Surrogate-model predictions for known or invented materials (not calculations)

formula, functional, remark, unrelaxed W_sep [J/m^2]
FeMn/amorphous zirconia, ML-DFT-r2SCAN, a learned potential made the glass, 2.7
Ta3Bi/amorphous zirconia, ML-DFT-r2SCAN, a learned potential made the glass, 0.8
Re3Os on amorphous Al2O3, ML-DFT-r2SCAN, a learned potential made the glass, 2.1
Sr3Si/amorphous alumina, ML-DFT-r2SCAN, a learned potential made the glass, 2.5
Re3Ta/amorphous zirconia, ML-DFT-r2SCAN, a learned potential made the glass, 3.3
crystalline Ir3TiN4/amorphous alumina, ML-DFT-r2SCAN, a learned potential made the glass, 1.4
"largely disordered PtTi/amorphous alumina, with 2 interfacial O atoms per nm²", ML-DFT-r2SCAN, a learned potential made the glass, 3.3
crystalline Zr3CoN4/amorphous zirconia, ML-DFT-r2SCAN, a learned potential made the glass, 2.6
Lu3Ti/amorphous hafnium silicate, ML-DFT-r2SCAN, a learned potential made the glass, 3.5
manganese/amorphous hafnium oxide, ML-DFT-r2SCAN, a learned potential made the glass, 2.9
largely disordered BaW/amorphous hafnium oxide, ML-DFT-r2SCAN, a learned potential made the glass, 2.7
Mo3Rh on amorphous ZrO2, ML-DFT-r2SCAN, a learned potential made the glass, 2.8
Ti3Ta/amorphous alumina, ML-DFT-r2SCAN, a learned potential made the glass, 4.0
Pt3Mo/amorphous silica, ML-DFT-r2SCAN, a learned potential made the glass, 0.6
"Hf3Ru/amorphous zirconia, with 2 interfacial O atoms per nm²", ML-DFT-r2SCAN, a learned potential made the glass, 4.2
crystalline hafnium carbide/amorphous silica, ML-DFT-r2SCAN, a learned potential made the glass, 1.0
crystalline Mo3Zr/amorphous alumina, ML-DFT-r2SCAN, a learned potential made the glass, 3.0
Zr3Tl on amorphous ZrO2 with 7 O/nm² between them, ML-DFT-r2SCAN, a learned potential made the glass, 3.5
TlV/amorphous hafnium silicate, ML-DFT-r2SCAN, a learned potential made the glass, 0.3
crystalline Nb3AlN4 on amorphous HfO2 with 2 O/nm² between them, ML-DFT-r2SCAN, a learned potential made the glass, 4.0
BeTa/amorphous silica, ML-DFT-r2SCAN, a learned potential made the glass, 2.3
MgW on amorphous HfO2 with 2 O/nm² between them, ML-DFT-r2SCAN, a learned potential made the glass, 2.8
Ti3Pd on amorphous HfO2, ML-DFT-r2SCAN, a learned potential made the glass, 3.7
"Ir3Mg/amorphous hafnium oxide, with 4.5 interfacial O atoms per nm²", ML-DFT-r2SCAN, a learned potential made the glass, 3.5